Surrogate-model predictions

compound	symmetry	case	theory	remark	result
α-quartz silica	-	Va(Si)–Al(Si) complex	surrogate hybrid DFT (HSE06)	-	E_b for Al(Si)^{0} + Va(Si)^{0} → (Al(Si)–Va(Si))^{0} (positive = bound) 1.82 eV
rock-salt magnesium oxide	-	Cr(i)–Fe(Mg) complex	estimated hybrid DFT (HSE06)	-	E_b for E_F at the VBM (positive = bound) -1.8 eV
cubic boron arsenide	-	P(As)–C(B) complex	ML-hybrid DFT (HSE06)	-	E_b for C(B)^{0} + P(As)^{0} → (C(B)–P(As))^{0} (positive = bound) 0.35 eV
wurtzite aluminum nitride	-	Co(i)–As(N) complex	ML-hybrid DFT (HSE06)	-	E_b for E_F at midgap (positive = bound) 0.3 eV
HfZrO4	Pc	Na on Hf's site next to W on Zr's site, an ordered alloy	surrogate hybrid DFT (HSE06)	shallow levels aren't counted	(-1/-2) defect level above the top of the valence band 3.69 eV
carbon (C)	Fd-3m, No. 227	Ni(i)–S(C) complex	estimated hybrid DFT (HSE06)	shallow levels aren't counted	(-1/-2) defect level above the top of the valence band 5.19 eV
zinc-blende gallium arsenide	-	Sn(Ga)–Hf(Ga) complex	ML-estimated hybrid DFT (HSE06)	-	E_b for Hf(Ga)^{+1} + Sn(Ga)^{+1} → (Hf(Ga)–Sn(Ga))^{+2} (positive = bound) -0.28 eV
monoclinic hafnium oxide	P2_1/c, No. 14	Re(Hf)–In(Hf) complex	ML-hybrid DFT (HSE06)	-	E_b for neutral pair from neutral constituents (positive = bound) 3.44 eV
CuAu-I ordered InGaAs2	-	N(As)–Fe(Ga) complex, modeled as an ordered alloy	estimated hybrid DFT (HSE06)	-	E_b for neutral pair from neutral constituents (positive = bound) 0.24 eV
diamond-cubic Ge	Fd-3m	interstitial Fe next to interstitial Ni	ML-predicted hybrid DFT (HSE06)	shallow levels aren't counted	(+1/0) defect level above the top of the valence band 0.46 eV
sinoite (disilicon dinitride oxide)	-	Ni(Si)–N(O) complex	surrogate hybrid DFT (HSE06)	-	E_b for N(O)^{+1} + Ni(Si)^{0} → (N(O)–Ni(Si))^{+1} (positive = bound) 2.19 eV
alpha-gallium nitride	-	Re(Ga)–B(Ga) complex	ML-predicted hybrid DFT (HSE06)	-	E_b for neutral pair from neutral constituents (positive = bound) 0.26 eV
rutile (titanium dioxide)	-	Va(O)–Br(O) complex	surrogate hybrid DFT (HSE06)	shallow levels aren't counted	(+5/+3) defect level above the top of the valence band 0.41 eV
baddeleyite (zirconia)	-	Sn(Zr)–Ge(Zr) complex	ML-estimated hybrid DFT (HSE06)	shallow levels aren't counted	(0/-2) defect level above the top of the valence band 3.73 eV
4H-silicon carbide	P6_3mc, No. 186	K(i)–Fe(i) complex	ML-hybrid DFT (HSE06)	shallow levels aren't counted	(+2/+1) defect level below the bottom of the conduction band 1.55 eV
cuprite cuprous oxide	-	chromium interstitial migration, q=+2	ML-predicted DFT (r2SCAN)	-	migration barrier 0.7 eV
2H-tungsten diselenide	-	Ti(W)–Se(W) complex	ML-estimated hybrid DFT (HSE06)	-	E_b for neutral pair from neutral constituents (positive = bound) 0.26 eV
zinc-blende gallium phosphide	-	lanthanum–vacancy pair moving on the gallium sublattice, q=-3	ML-estimated hybrid DFT (HSE06)	-	migration barrier 2.47 eV
tetragonal SrTiO3	I4/mcm	As on O's site next to Ga on O's site	ML-hybrid DFT (HSE06)	shallow levels aren't counted	(+8/+6) defect level above the top of the valence band 1.33 eV
wurtzite ZnO	P63mc	In on Zn's site next to Nb on Zn's site	ML-hybrid DFT (HSE06)	-	E_b for In(Zn)^{+1} + Nb(Zn)^{+2} → (In(Zn)–Nb(Zn))^{+3} (positive = bound) -0.84 eV
zinc-blende aluminum arsenide	-	selenium interstitial migration, q=+2	surrogate hybrid DFT (HSE06)	-	migration barrier 1.48 eV
diamond cubic silicon	-	O(Si)–In(Si) complex	estimated hybrid DFT (HSE06)	-	E_b for E_F at the CBM (positive = bound) 1.34 eV
beta-silicon nitride	-	Sb(Si)–P(N) complex	ML-estimated hybrid DFT (HSE06)	-	E_b for neutral pair from neutral constituents (positive = bound) 0.98 eV
rutile tin dioxide	P4_2/mnm, No. 136	Fe(Sn)–F(O) complex	surrogate hybrid DFT (HSE06)	-	E_b for neutral pair from neutral constituents (positive = bound) 0.21 eV
θ-alumina	C2/m, No. 12	P(O)–C(Al) complex	ML-estimated hybrid DFT (HSE06)	-	E_b for E_F at midgap (positive = bound) 3.32 eV
2H-tungsten disulfide	-	Se(S)–Se(S) complex	surrogate hybrid DFT (HSE06)	-	E_b for Se(S)^{0} + Se(S)^{0} → (Se(S)–Se(S))^{0} (positive = bound) -0.1 eV
2H-molybdenum disulfide	-	F(S)–Be(Mo) complex	ML-hybrid DFT (HSE06)	-	E_b for Be(Mo)^{-2} + F(S)^{+1} → (Be(Mo)–F(S))^{-1} (positive = bound) 1.9 eV
zinc-blende cadmium telluride	-	cobalt interstitial migration, q=+3	ML-estimated DFT (r2SCAN)	-	migration barrier 0.73 eV
wurtzite beryllium oxide	-	tungsten interstitial migration, q=+6	ML-estimated DFT (r2SCAN)	-	migration barrier 3.83 eV
zinc-blende indium phosphide	F-43m, No. 216	B(In)–Al(In) complex	ML-predicted hybrid DFT (HSE06)	-	E_b for Al(In)^{0} + B(In)^{0} → (Al(In)–B(In))^{0} (positive = bound) -0.11 eV
α-tin monoxide	P4/nmm, No. 129	Mn(i)–Te(O) complex	estimated hybrid DFT (HSE06)	-	E_b for Te(O)^{0} + Mn(i)^{+3} → (Te(O)–Mn(i))^{+3} (positive = bound) 0.16 eV
beta-gallium oxide	C2/m, No. 12	Li(i)–Va(O) complex	estimated hybrid DFT (HSE06)	-	E_b for Fermi level at the host's own trapped hole's level (positive = bound) -0.56 eV